Surrogate-model predictions for real and hypothetical materials (not simulated directly):

Ga2CrTi3C2 (P3m1) by ML-r²SCAN -> modulus of elasticity in tension 276 GPa